# Estimates from a network trained on simulations (not simulated directly)

formula  symmetry  theory  remark  result
amorphous Hf24.8Si7.3Zr2.8O55.3N9.8  -  ML-r²SCAN+rVV10  a learned potential made the glass  Young's modulus of elasticity 139 GPa
Ca2TaN3  Cmc21  ML-r²SCAN  without LO-TO splitting  highest optical phonon frequency at Γ 848 cm^-1